ML-HSE06 predicts that TlAlO3 (thallium aluminum oxide) in R-3, No. 148 has an estimated band gap of 2.25 eV.